Estimates, from a fitted model

For each compound: ML-estimated highest zone-center phonon frequency [wavenumbers]; ML-estimated Debye θ [kelvins]; ML-estimated atomic volume Ω [Å³]; ML-estimated Hill shear modulus [GPa]; ML-estimated bulk modulus [GPa]
Ca3Ta5NO14 = 966, 451, 12.5, 82, 160
Mg2EuH6 = 1498, 448, 11.4, 32.0, 42
CaCd2WO6 (P21/c) = 790, 375, 12.7, 58, 130
Y2MoCoO6 = 681, 455, 11.7, 67, 160
GaNi2SbO6 = 729, 548, 10.3, 89, 190
NaTbInPO6 = 1044, 451, 12.4, 53, 110
La2Mn2Zn3B2O13 = 1081, 435, 11.0, 54, 130
K3Al3H7C4O17 = 2989, 476, 10.5, 27.3, 39